Output of a DFT surrogate for known or invented materials:

[ML-HSE06] Rb3GaO3 (P21/c, monoclinic): ε_∞ = 2.80
[ML-r2SCAN+U and HSE06] ZnMnF6 (P-31c): ε_∞ = 2.75
[ML-r2SCAN] Ca5Te4S (Cc, monoclinic): r2SCAN high-frequency relative permittivity = 4.75
[ML-r2SCAN] Ba2WO3F4 (C2/c, monoclinic): r2SCAN high-frequency relative permittivity = 2.94
[ML-HSE06] KGdFe6O9 (P4/n): ε_∞ = 4.66
[ML-HSE06] MgSiAs2 (Pmc21, orthorhombic): ε_∞ = 8.4
[ML-HSE06] ZnAl2S4 (Cm, monoclinic): ε_∞ = 5.07
[ML-r2SCAN] Sr3GdBiTe9 (Pnma, orthorhombic): r2SCAN high-frequency relative permittivity = 12.3
[ML-r2SCAN] La2Sn2O7 (Ima2, orthorhombic): ε_∞ = 4.19
[ML-HSE06] CsBaF4 (P2/c): ε_∞ = 2.37
[ML-HSE06] Sr9Bi2Sb4O24 (P-1): ε_∞ = 3.88
[ML-HSE06] Sr3Sc2O6 (I4/mmm, tetragonal): ε_∞ = 3.59
[ML-r2SCAN] CsNaNi(CN)4 (P21/c, monoclinic): ε_∞ = 2.49
[ML-r2SCANh] BaTeO4 (P21/c, monoclinic): ε_∞ = 3.19
[ML-HSE06] Li2MgSi (P-43m): ε_∞ = 14.7
[ML-r2SCAN] Er4Sc2Ga3N9 (P2/m, monoclinic): r2SCAN high-frequency relative permittivity = 7.63